| compound | system | functional | remark | (-/0) charge transition level above the VBM [eV] |
|---|---|---|---|---|
| stannite Cu2CdGeS4 | Cu vacancy (VCu) | ML-r2SCAN with HSE06 band edges | further charges may be stable | 0.05 |